Approximate values from a learned model for materials that may not exist (not simulated directly).

formula; space group; system; theory; remark; result
CNO; Pmma; (211) surface, from the bulk band edges; ML-HSE; -; ionization potential 8.23 eV
CoNbS4; C2/m; -; ML-r2SCAN+rVV10; -; estimated bandgap 0.03 eV
2L-GeTe2; -; -; ML-r2SCAN+rVV10; this method failed a lab check; W_sep 0.334 J/m^2
Hf2Pd in contact with Ge(100); -; -; ML-r2SCAN with HSE06 band edges; this method failed a lab check; Schottky barrier height for electrons 0.44 eV
film of Nb2O5 on Si; -; -; ML-r2SCAN with hybrid band edges; "a learned potential made the glass; this method failed a lab check"; CBO (insulator relative to the semiconductor) 0.17 eV
Na2Sr3MgAs2S2; P-3m1; neutral missing S atom, in the sulfur-rich limit; ML-r²SCAN; -; formation energy 5.40 eV
K2CaPbF6; P21/c; -; ML-r²SCAN; -; formation energy from the elements -3.24 eV per atom
V3Ir in contact with GaAs(110); -; -; ML-r2SCAN with HSE06 band edges; this method failed a lab check; Schottky barrier height for electrons 0.57 eV
P in Pd at 600 K; -; -; ML-r²SCAN; -; grain boundary segregation free energy -1.29 eV
BaNi3MoO6; Cmcm; -; ML-HSE; -; estimated bandgap 1.73 eV
a-B15Fe51In7N27; -; -; ML-r²SCAN; "a learned potential made the glass; the modulus is about 15% above a fully relaxed glass's"; Young's modulus 137 GPa
a-As3Ga12S10Te75; -; -; an ML model of a learned potential; -; specific mass 5.38 g/cm3
film of P0.9Si0.1O2.45 on 4H-SiC; -; -; ML-r2SCAN with hybrid band edges; "a learned potential made the glass; this method failed a lab check"; CBO (insulator relative to the semiconductor) 4.67 eV
Co3Rh on amorphous HfSiO4; -; -; ML-r²SCAN; a learned potential made the glass; W_sep (unrelaxed) 1.12 J/m^2
PdTe2/1L Bi2Te3 junction; -; -; ML-r2SCAN+rVV10; -; W_ad (unrelaxed) 0.30 J/m^2
Gd6Dy2TeSe3O24; P21; F substituting for O; ML-r2SCAN with HSE06 band edges; "further charges may be stable; 4f levels left out"; (-1/0) charge transition level above the VBM 2.58 eV